According to ML-r2SCAN+rVV10, amorphous Sn67Ti27Zn6 oxide (remark: a learned potential made the glass) has a Young's modulus of 126 GPa.

At the ML-r2SCAN+rVV10 level, amorphous In0.83Ge0.1Mg0.07O1.515 (remark: a learned potential made the glass) shows a Young's modulus of 107 GPa.